Surrogate-model predictions

2H-WSe2 (P63/mmc), complex of substitutional As on the Se site and substitutional Mg on the W site at nearest-neighbour separation by ML-predicted HSE06 (remark: shallow levels aren't counted) => -2/-3 ionization level above the VBM 1.29 eV
hafnon, HfSiO4, complex of interstitial C and one Be atom in an interstitial position at nearest-neighbour separation by ML-predicted HSE06 (remark: shallow levels aren't counted) => thermodynamic charge transition level (+1/0) from the valence band 3.25 eV
theta-Al2O3, single Si atom replacing O next to an extra Cu atom between lattice sites by ML-estimated HSE06 (remark: shallow levels aren't counted) => energy of the 0/-1 transition above the valence band top 4.47 eV
rock-salt MgO, Ag on the Mg sublattice next to the Cl_i defect by ML-predicted HSE06 (remark: shallow levels aren't counted) => +1/0 charge-state transition energy above the VBM 1.8 eV
3C-SiC, Be_Si-S_C pair by ML-estimated HSE06 (remark: shallow levels aren't counted) => energy of the +1/0 transition above the valence band top 0.15 eV
alpha-quartz SiO2 (P3221), substitutional nitrogen on the oxygen sublattice paired with strontium in place of one silicon atom by ML-HSE06 (remark: shallow levels aren't counted) => thermodynamic +1/0 level above the valence band 2.41 eV
β-Ga2O3, Br-on-O substitution as a nearest neighbour of the Ga interstitial by estimated HSE06 (remark: shallow levels aren't counted) => ε(+4/+2) referenced to the valence band edge 3.25 eV
Hf0.5Zr0.5O2 in hafnia's polar orthorhombic form, with Hf and Zr in alternate (001) planes, Ga on Hf's site next to In on Zr's site by ML-predicted HSE06 (remark: shallow levels aren't counted) => transition level for +1/0 relative to the VBM 0.55 eV
litharge-type SnO, substitutional In on the Sn site as a nearest neighbour of B occupying one Sn site by surrogate HSE06 (remark: shallow levels aren't counted) => 0/-1 charge-state transition energy above the VBM 0.6 eV
zinc-blende GaP (F-43m), Si-on-Ga substitution as a nearest neighbour of Cu at an interstitial site by ML-HSE06 (remark: shallow levels aren't counted) => location of ε(+2/0) above the valence band edge 1.38 eV
diamond cubic Si (Fd-3m), Na atom at an interstitial site beside a Pd atom occupying a Si site by ML-predicted HSE06 (remark: shallow levels aren't counted) => thermodynamic 0/-1 level above the valence band 0.94 eV
zinc-blende AlAs (F-43m), vacancy of Al next to a vacancy of Al by ML-HSE06 (remark: shallow levels aren't counted) => thermodynamic charge transition level (-3/-4) from the valence band 1.78 eV
SiGe, ordered as zinc blende (the real alloy is random), C_i-Cu_i complex by estimated HSE06 (remark: shallow levels aren't counted) => 0/-1 thermodynamic level (from VBM) 0.61 eV
m-ZrO2, La on Zr's site next to Na on Zr's site by ML-estimated HSE06 (remark: shallow levels aren't counted) => 0/-1 ionization level above the VBM 0.71 eV
fluorite CeO2, substitutional Na on the Ce site and Ge occupying one Ce site on neighbouring sites by ML-HSE06 (remark: shallow levels aren't counted) => transition level above valence band (-3/-5) 3.46 eV
2H-AlN, interstitial K atom immediately neighbouring Mn at a site normally held by Al by estimated HSE06 (remark: shallow levels aren't counted) => thermodynamic charge transition level (0/-1) from the valence band 5.56 eV